amorphous Mg16Ge53Se31 / ML-r2SCAN+rVV10 (remark: a learned potential made the glass) / energy of formation from the elements -0.32 eV atom⁻¹
CuAlSe2(110) [I-42d] on top of CaH2(100) [Pnma] / ML-r2SCAN+rVV10 with HSE06 band edges / valence band offset Ev(CuAlSe2) − Ev(CaH2) 1.26 eV
Cr4SmLa3O12 (space group Pm) / ML-r2SCAN+U (remark: without LO-TO splitting) / highest phonon wavenumber at q = 0 (without LO–TO splitting) 704 1/cm
Ni3Fe2Te6 in bilayer form / ML-r2SCAN+rVV10 (remark: this method failed a lab check) / separation work 0.436 J/m2
Mn2GaZn2LiO8 (space group Imm2) / ML-r2SCAN+U (remark: without LO-TO splitting) / highest phonon wavenumber at q = 0 (without LO–TO splitting) 717 1/cm
Au2AlCu (space group Amm2) / ML-r²SCAN / estimated electronic band gap 0.00 eV
VCs4Se4 (space group C2/m), neutral vanadium-site vacancy (v_V), at the V-rich extreme / ML-r²SCAN / formation energy 3.74 eV
Cu4Ge2HCl4Br (space group P-3m1) / ML-HSEsol / formation energy -0.50 eV atom⁻¹
barium hexafluorophosphate (Ba(PF6)2) (space group P-4m2) / ML-r2SCAN+rVV10 / bulk modulus 20.4 GPa
Pd3ZrHf2 (space group P4/mmm), (0 0 1)-oriented surface / ML-r²SCAN / surface energy per unit area 1.72 J/m2
TaSc2Zr3SiN9 (space group Pbam) / ML-r²SCAN / bulk modulus 228 GPa
Hf(0001) on Pt2Si(112) (ThH2 structure) / ML-r2SCAN+rVV10 (remark: this method failed a lab check) / work of interfacial separation per unit area 4.33 J/m2
Al4ScAgTe8 (space group C2), (1 0 0)-oriented surface / ML-r²SCAN / valence band maximum below the vacuum level 5.50 eV
GaP(110) [F-43m] on top of CaCd2As2(0001) [P-3m1] / ML-r2SCAN+rVV10 with HSE06 band edges / valence band offset Ev(GaP) − Ev(CaCd2As2) -0.64 eV
Gd2GeO5 (space group P21/c) / ML-r²SCAN (remark: without LO-TO splitting) / highest phonon wavenumber at q = 0 (without LO–TO splitting) 835 1/cm
FeYTeO6 (space group C2/c) / ML-r2SCAN+U / shear modulus μ 71 GPa
amorphous Si0.87B0.13O1.632N0.202 / ML-r2SCAN with HSE06's shift (remark: a learned potential made the glass; this method failed a lab check) / estimated Tauc gap 6.45 eV
BN (space group F-43m), interstitial H / ML-r²SCAN (remark: further charges may be stable) / E(+1/0) - E_VBM 3.71 eV
Ni2Mn4Ge3O12 (space group C2/m) / ML-r2SCAN+U and HSE06 / static dielectric constant κ 11.7
BeO(10-10) [P63mc] covered by Li(100) [Im-3m] / ML-r2SCAN+rVV10 (remark: this method failed a lab check) / interface separation energy 0.71 J/m2
Hf3SN (space group R-3), (10-14)-oriented surface / ML-r²SCAN / surface energy per unit area 1.73 J/m2
interface of Al0.1875Ga0.8125As0.875P0.125 with In0.0625Al0.9375As (substrate: GaAs(110)) / ML-HSE06 + spin-orbit coupling (remark: this method failed a lab check) / valence band offset Ev(Al0.1875Ga0.8125As0.875P0.125) − Ev(In0.0625Al0.9375As) 0.34 eV
PtPd2Fe3 (space group Cmmm), (0 1 0)-oriented surface / ML-r²SCAN / workfunction 4.53 eV
amorphous Ge0.5Al0.43Y0.07O1.407N0.229 / an ML model of a learned potential / ρ_mass 3.64 g/cm3
C14H15N3OS2 (space group P-1) / ML-r2SCAN+rVV10 / CBM effective mass 5.5 mₑ
YGa2/InP(100) contact / ML-r2SCAN with HSE06 band edges (remark: this method failed a lab check) / φBn 0.15 eV
Ca(001) deposited on WO3(−101) / ML-r2SCAN+rVV10 (remark: this method failed a lab check) / work of interfacial separation per unit area 3.15 J/m2
amorphous (Al2O3)0.308(SiO2)0.601(La2O3)0.091 / ML-r²SCAN (remark: a learned potential made the glass) / form. energy -3.12 eV atom⁻¹
KMgH3(110) [Pm-3m] on top of SiC(111)B [F-43m], lattice match 3 / ML-r2SCAN+rVV10 with HSE06 band edges / valence band offset Ev(KMgH3) − Ev(SiC) -1.07 eV
Au6RuLu2S15 (space group C2/c), (1 1 1)-oriented surface / ML-r²SCAN / surface energy per unit area 0.36 J/m2
Fd-3m LaRu2(111) on I-42d AgInS2(101) / ML-r2SCAN+rVV10 with HSE06 band edges (remark: this method failed a lab check) / φBn 0.04 eV
Co with K in solid solution (850 K) / ML-r²SCAN / grain boundary segregation free energy -1.85 eV